formula & symmetry & system & theory & remark & result \\
\hline
CoRuGa & P-62m & - & ML-r2SCAN & - & estimated band gap 0.00 eV \\
SrS$_{2}$(001)/CaO(100) & - & - & ML-r²SCAN+rVV10 & this method failed a lab check & work of separation 0.32 J/m² \\
Tl2CaBr4 & Pbam & - & ML-r²SCAN+rVV10 & - & formation energy -1.53 eV/atom \\
Pm$_{2}$CBr$_{2}$ & P-1 & - & ML-r²SCAN+rVV10 & - & hole mass 2.02 m_e \\
Mg8HgCd3S12 & P1 & - & ML-HSE06 & - & electronic permittivity 4.32 \\
junction between SrSnSe$_{3}$ and Na$_{0.5}$Ag$_{0.5}$Nb$_{0.25}$Sb$_{0.75}$O$_{3}$ (substrate: PbTiO$_{3}$(001)) & - & - & an ML model of a dielectric-dependent hybrid with spin–orbit coupling & this method failed a lab check & hole barrier from the first layer into the second -0.16 eV \\
Sc$_{5}$Pb$_{3}$ & C2/c & - & ML-r2SCAN & - & plasma frequency 1.43 eV \\
CaSiN2 & Pbca & V on Ca's site & ML-r²SCAN with HSE06 band edges & further charges may be stable & transition level above valence band (+1/0) 2.09 eV \\
Gd$_{5}$Ge$_{2}$BO$_{13}$ & Pm & - & ML-r2SCAN & - & formation energy -3.15 eV/atom \\
Ba$_{2}$MgEr$_{2}$O$_{6}$ & I4/mmm & - & ML-r2SCAN & without LO-TO splitting & highest zone-center phonon frequency 657 cm-1 \\
amorphous Ge0.6Tb0.4O1.8 on monolayer WS2 & - & - & ML-r²SCAN with hybrid band edges & a learned potential made the glass; this method failed a lab check; 4f levels left out & electron barrier 1.11 eV \\
Y$_{3}$Ga$_{5}$O$_{12}$ garnet & - & O-site Cl (Cl$_{O}$) & ML-HSE06 & further charges may be stable & transition level above valence band (0/-1) 5.03 eV \\